compound, symmetry, theory, remark, highest zone-center phonon frequency [cm-1]
CaBrF, No. 129, ML-DFT (r2SCAN), without LO-TO splitting, 351
MnAl6CdCu2SeS12, No. 8, ML-DFT (r2SCAN), without LO-TO splitting, 476
SrSiSb2, No. 122, ML-r2SCAN+rVV10, without LO-TO splitting, 339
LaScIrO5 (lanthanum scandium iridium oxide), No. 15, ML-DFT (r2SCAN), without LO-TO splitting, 722
Eu2Si2O7, P21/c, ML-DFT (r2SCAN), without LO-TO splitting, 1075
Fe6Ni16Si7 G-phase, -, ML-DFT (r2SCAN), without LO-TO splitting, 441
Gd2Pt2O7, Fd-3m, ML-DFT (r2SCAN), without LO-TO splitting, 667
Y2Zr6O15 (yttrium zirconium oxide), No. 14, ML-DFT (r2SCAN), without LO-TO splitting, 769
CaCO3, C2221, ML-DFT (r2SCAN), without LO-TO splitting, 1532
Sr18CuSn6Si2O36, Fmmm, ML-DFT (r2SCAN), without LO-TO splitting, 820
Na5OsO6 (sodium osmium oxide), No. 12, ML-DFT (r2SCAN), without LO-TO splitting, 737
Li2TiTeO6, No. 34, ML-DFT (r2SCAN), without LO-TO splitting, 822
Ag3La2(BO3)3, No. 38, ML-DFT (r2SCAN), without LO-TO splitting, 1319
intermetallic LaRh4Sn6, No. 121, ML-DFT (r2SCAN), without LO-TO splitting, 227
K2CeBr4Cl2, No. 12, ML-r2SCAN+rVV10, without LO-TO splitting, 274
LaPdAs, P63/mmc, ML-DFT (r2SCAN), without LO-TO splitting, 196